Rough figures, taken from calculations and perturbed at random

| Formula | Space group | Case | Functional | Remark | Result |
|---|---|---|---|---|---|
| InGaZnO4 | P2/m | H migration by the interstitial mechanism, ordered crystalline, charge +1 | approximate r2SCAN meta-GGA | - | migration energy along [0 1 0] 0.4 eV |
| monoclinic HfO2 | P21/c | interstitial N next to interstitial N | approximate HSE06 hybrid DFT | - | (-1/0) acceptor level above the valence band 2.91 eV |
| monoclinic ZrO2 | P2_1/c, #14 | Al-Al pair (Al_Zr–Al_Zr) | approximate HSE06 hybrid DFT | - | binding energy E_b for neutral pair from neutral constituents (> 0 is attractive) 2.26 eV |
| corundum (Al2O3) | - | H-Si pair (H_i–Si_Al) | approximate HSE06 hybrid DFT | - | (-1/0) acceptor level above the valence band 6.76 eV |
| 3C-SiC | F-43m, #216 | Ti_i migration, q=+4 | approximate HSE06 hybrid DFT | - | E_m (3D) 3.73 eV |
| wurtzite GaN | P6_3mc, #186 | Sn-Sc pair (Sn_Ga–Sc_Ga) | approximate HSE06 hybrid DFT | - | binding energy E_b for Sc_Ga^0 + Sn_Ga^+1 ⇌ (Sc_Ga–Sn_Ga)^+1 (> 0 is attractive) -0.17 eV |
| wurtzite AlN | P6_3mc, #186 | vacancy-Ga pair (Va_N–Ga_Al) | approximate HSE06 hybrid DFT | - | binding energy E_b for Ga_Al^0 + Va_N^+3 ⇌ (Ga_Al–Va_N)^+3 (> 0 is attractive) 0.36 eV |
| hexagonal La2O3 | P-3m1, #164 | Br_i migration, q=-1 | approximate r2SCAN meta-GGA | - | migration barrier within the (0 0 1) plane 0.33 eV |
| zinc-blende InP | F-43m, #216 | vacancy-O pair (Va_In–O_P) | approximate HSE06 hybrid DFT | O_P–v_In can rearrange into a lower defect | (-2/-1) double acceptor level above the valence band 0.42 eV |
| bixbyite In2O3 | Ia-3 | Ga on In's site next to Zr on In's site | approximate HSE06 hybrid DFT | - | binding energy E_b for neutral pair from neutral constituents (> 0 is attractive) 0.13 eV |
| h-BN | P63/mmc | N on B's site next to a vacancy of B | approximate HSE06 hybrid DFT | the host may rearrange around N_B–v_B(-3); N_B–v_B(-3) may not be converged; the host may rearrange around N_B(-1); v_B(-3) may not be converged; v_B can rearrange into a lower defect | binding energy E_b for n-type limit, E_F = E_c (> 0 is attractive) 1.08 eV |
| β-Si3N4 | - | O-Mg pair (O_N–Mg_Si) | approximate HSE06 hybrid DFT | - | (0/+1) donor level above the valence band 0.06 eV |
| sinoite (Si2N2O) | - | vacancy-F pair (Va_Si–F_O) | approximate HSE06 hybrid DFT | - | (-2/-1) double acceptor level above the valence band 3.11 eV |
| ZnTe | F-43m | Cl on Te's site next to N on Te's site | approximate HSE06 hybrid DFT | - | binding energy E_b for E_F = E_v + E_g/2 (> 0 is attractive) 0.58 eV |
| GeO2 | P42/mnm | As migration by the interstitial mechanism, rutile, charge +3 | approximate r2SCAN meta-GGA | - | migration energy along [0 1 0] 2.05 eV |
| zinc-blende ZnS | F-43m, #216 | In_i migration, q=+3 | approximate r2SCAN meta-GGA | In r2SCAN a form with the displaced host atom further from the guest, or the host further rearranged, lies up to 0.3 eV below the lowest compact form | E_m (3D) 1.7 eV |
| zircon-type ZrSiO4 | I4_1/amd, #141 | Cl_i migration, q=-1 | approximate r2SCAN meta-GGA | In r2SCAN a form with the displaced host atom further from the guest, or the host further rearranged, lies up to 0.5 eV below the lowest compact form | migration energy along [0 0 1] 0.05 eV |
| α-BeO | - | B-B pair (B_Be–B_Be) | approximate HSE06 hybrid DFT | B_Be–B_Be(-6) has rearranged away from the named sites; some electrons of B_Be–B_Be(-6) may be the host's own; B_Be–B_Be(-6) may not be converged | binding energy E_b for B_Be^-3 + B_Be^-3 ⇌ (B_Be–B_Be)^-6 (> 0 is attractive) 1.63 eV |
| B4 ZnO | - | Cu dopant on a Zn site (Cu_Zn) | approximate HSE06 hybrid DFT | at or just beyond a band edge in HSE06 | (-1/0) acceptor level above the valence band 2.6 eV |
| ZrHfO4 | Pc, #7 | vacancy-Al pair (Va_O–Al_Zr), an ordered alloy | approximate HSE06 hybrid DFT | - | binding energy E_b for Al_Zr^-1 + Va_O^-2 ⇌ (Al_Zr–Va_O)^-3 (> 0 is attractive) -0.39 eV |
| 2H-MoS2 | - | F-C pair (F_S–C_S) | approximate HSE06 hybrid DFT | - | (-1/0) acceptor level above the valence band 0.59 eV |
| α-quartz SiO2 | P3_221, #154 | O-vacancy-assisted migration of O-site N, q=-1 | approximate r2SCAN meta-GGA | At the highest saddle the closed shell isn't the lowest electronic state | migration energy along [0 0 1] 4.71 eV |
| bixbyite Sc2O3 | Ia-3, #206 | Mn_i migration, q=+3, unpaired electrons: 4 | approximate r2SCAN meta-GGA | - | E_m (3D) 1.19 eV |
| hcp Ru | P6_3/mmc, #194 | Ru-vacancy-assisted migration of Ru-site Ta | approximate r2SCAN meta-GGA | - | E_m (3D) 3.23 eV |
| CdTe | F-43m | O migration by the interstitial mechanism, zinc-blende, charge 0 | approximate r2SCAN meta-GGA | - | E_m (3D) 0.41 eV |
| zinc-blende GaAs | F-43m, #216 | O-Mg pair (O_As–Mg_Ga) | approximate HSE06 hybrid DFT | the host may rearrange around O_As(-1) | binding energy E_b for n-type limit, E_F = E_c (> 0 is attractive) 0.81 eV |
| zinc-blende SiGe | F-43m, #216 | vacancy-As pair (Va_Si–As_Si), an ordered alloy | approximate HSE06 hybrid DFT | As_Si–v_Si(+1) can rearrange into a lower defect; at or just beyond a band edge in HSE06 | (+1/+2) double donor level below the conduction band 0.91 eV |
| hcp Ti | P6_3/mmc, #194 | Ti-vacancy-assisted migration of Ti-site Ag | approximate r2SCAN meta-GGA | - | migration barrier within the (0 0 1) plane 0.91 eV |
| bulk 2H-WS2 | P6_3/mmc, #194 | S-vacancy-assisted migration of S-site N, q=-1 | approximate HSE06 hybrid DFT | - | migration barrier within the (0 0 1) plane 3.63 eV |
| zinc-blende ZnSe | F-43m, #216 | Zn-vacancy-assisted migration of Zn-site Ga, q=-1 | approximate HSE06 hybrid DFT | - | E_m (3D) 1.51 eV |
| monoclinic Ga2O3 | - | H-vacancy pair (H_i–Va_O) | approximate HSE06 hybrid DFT | the atom fills the vacancy | binding energy E_b for neutral pair from neutral constituents (> 0 is attractive) 0.79 eV |
| diamond-cubic C | Fd-3m, #227 | Br_i migration, q=-1 | approximate r2SCAN meta-GGA | r2SCAN's barrier changed by +0.36 eV from the smaller supercell to the larger, so it may not be converged in the cell's size | E_m (3D) 6.02 eV |